Estimates for ideal, clean interfaces

## tetragonal CuInSe2 (110) on a cubic SrTiO3 (100) substrate
ML-predicted r2SCAN+rVV10 results
work per unit area to separate the interface into two free surfaces: 0.65 J m-2

## hexagonal Cr2AlC (0001) on a hexagonal Na3As (0001) substrate
ML-predicted r2SCAN+rVV10 results
remark: this method failed a lab check: work of separation
work per unit area to separate the interface into two free surfaces: 0.85 J m-2

## Pt(111) on CdF2(110) (fluorite structure)
ML-predicted r2SCAN+rVV10 results
remark: this method failed a lab check: a work of adhesion's change between two substrates
reversible work per unit area to separate the interface into two free surfaces: 0.99 J m-2

## Au (001) in contact with rhombohedral perovskite-type LaAlO3 (10−10)
ML-predicted r2SCAN+rVV10 results
remark: this method failed a lab check: a work of adhesion's change between two substrates
reversible work per unit area to separate the interface into two free surfaces: 0.83 J m-2

## cubic AcH2 (111) on a cubic CoGa (110) substrate
ML-predicted r2SCAN+rVV10 results
work per unit area to separate the interface into two free surfaces: 1.9 J m-2

## P-3m1 MgBe2N2(0001) on Fm-3m HgF2(111)
ML-predicted r2SCAN+rVV10 results
work per unit area to separate the interface into two free surfaces: 1.6 J m-2

## trigonal Sb2Te (0001) on an orthorhombic Hf3AlN (001) substrate
ML-predicted r2SCAN+rVV10 results
work per unit area to separate the interface into two free surfaces: 1.87 J m-2

## fcc Ac (100) on a cubic KMgF3 (100) substrate
ML-predicted r2SCAN+rVV10 results
remark: this method failed a lab check: work of separation
work per unit area to separate the interface into two free surfaces: 0.68 J m-2

## Pbam PbZrO3(100) on P43212 Cu2S(101)
ML-predicted r2SCAN+rVV10 results
work per unit area to separate the interface into two free surfaces: 0.97 J m-2

## tetragonal CrO2 (100) on a chalcopyrite MgGeAs2 (001) substrate
ML-predicted r2SCAN+rVV10 results
remark: this method failed a lab check: work of separation
work per unit area to separate the interface into two free surfaces: 1.28 J m-2

## orthorhombic PtGe (101) on a rhombohedral LiPb (11-20) substrate
ML-predicted r2SCAN+rVV10 results
work per unit area to separate the interface into two free surfaces: 1.67 J m-2

## orthorhombic InGaN2 (110) [wurtzite (10-10)] on a tetragonal Bi2O2Se (112) substrate
ML-predicted r2SCAN+rVV10 results
work per unit area to separate the interface into two free surfaces: 1.66 J m-2

## Pm-3m Ti3AlN(110) on F-43m InAs(110)
ML-predicted r2SCAN+rVV10 results
remark: this method failed a lab check: work of separation
work per unit area to separate the interface into two free surfaces: 2.66 J m-2

## Fm-3m Co2FeAl(111) on R-3m KDyS2(0001)
ML-predicted r2SCAN+rVV10 results
remark: this method failed a lab check: work of separation
work per unit area to separate the interface into two free surfaces: 0.72 J m-2

## fcc Au (110) on a tetragonal KrF2 (112) substrate
ML-predicted r2SCAN+rVV10 results
remark: this method failed a lab check: work of separation
work per unit area to separate the interface into two free surfaces: 1.06 J m-2

## Pm-3m TbMg(111) on Fd-3m Ge(111)
ML-predicted r2SCAN+rVV10 results
remark: this method failed a lab check: work of separation
work per unit area to separate the interface into two free surfaces: 2.52 J m-2

## P63/mmc WB2(10-12) on P63mc AlN(10-10)
ML-predicted r2SCAN+rVV10 results
remark: this method failed a lab check: work of separation
work per unit area to separate the interface into two free surfaces: 2.07 J m-2

## P-3m1 Ta2C(10-10) on R-3m CdCl2(0001)
ML-predicted r2SCAN+rVV10 results
remark: this method failed a lab check: work of separation
work per unit area to separate the interface into two free surfaces: 1.82 J m-2

## orthorhombic BaSiO3 (001) on a tetragonal MgF2 (101) substrate
ML-predicted r2SCAN+rVV10 results
work per unit area to separate the interface into two free surfaces: 0.99 J m-2

## rhombohedral LiPb (10-11) on a trigonal Cs2PtC2 (10-10) substrate
ML-predicted r2SCAN+rVV10 results
remark: this method failed a lab check: work of separation
work per unit area to separate the interface into two free surfaces: 0.39 J m-2

## Chevrel-phase Mo3Te4 (10-11) on a rhombohedral Al2O3 (01-12) substrate
ML-predicted r2SCAN+rVV10 results
remark: this method failed a lab check: work of separation
work per unit area to separate the interface into two free surfaces: 0.62 J m-2

## tetragonal TmOI (001) on an orthorhombic PtF4 (010) substrate
ML-predicted r2SCAN+rVV10 results
work per unit area to separate the interface into two free surfaces: 0.21 J m-2

## rhombohedral CaGa2As2 (10-14) on a rhombohedral RbTmO2 (10-14) substrate
ML-predicted r2SCAN+rVV10 results
work per unit area to separate the interface into two free surfaces: 0.85 J m-2

## tetragonal NiSi3P4 (100) on an orthorhombic BiVO4 (010) substrate
ML-predicted r2SCAN+rVV10 results
work per unit area to separate the interface into two free surfaces: 0.51 J m-2